{"compound": "Ga₃Pd₄Mg", "space_group": "R3̄m, No. 166", "method": "ML-DFT (r2SCAN)", "phonon-limited resistivity at 300 K [μΩ cm]": 13.6}
{"compound": "interface of Si₁₋ₓGeₓ (x = 0.375) with Si₁₋ₓGeₓ (x = 0.5), pseudomorphic on Si₀.₂₅Ge₀.₇₅(001)", "method": "ML-HSE06 with spin–orbit coupling", "remark": "this method failed a lab check", "hole barrier from the first layer into the second [eV]": -0.06}
{"compound": "Pm-3m NbIr3(100) on I4/mcm CoSn2(101)", "method": "ML-r2SCAN+rVV10", "remark": "this method failed a lab check", "work of separation [J/m²]": 3.59}
{"compound": "amorphous P₂O₃/4H-SiC interface", "method": "ML-r2SCAN with hybrid band edges", "remark": "a learned potential made the glass; this method failed a lab check", "electron barrier [eV]": 4.29}
{"compound": "Pu₃GaNa₂O₁₂", "space_group": "R3̄m, No. 166", "method": "ML-DFT (r2SCAN)", "mean electron mass [m_e]": 4.5}
{"compound": "Ti₆Bi₇LaO₂₄", "space_group": "P1, No. 1", "method": "ML-hybrid DFT (HSE06)", "electronic permittivity": 5.61}
{"compound": "interface of BaZrₓSn₁₋ₓO₃ (x = 0.75) with Ba₀.₅Pb₀.₅Zr₀.₇₅Ge₀.₂₅O₃, pseudomorphic on SrTiO₃(001)", "method": "an ML model of a dielectric-dependent hybrid with spin–orbit coupling", "remark": "this method failed a lab check", "electron barrier from the first layer into the second [eV]": -0.50}
{"compound": "CuFe₈TeAs₂(211) surface", "space_group": "Pm3̄, No. 200", "method": "ML-r2SCAN+rVV10", "surface energy [J/m2]": 1.32}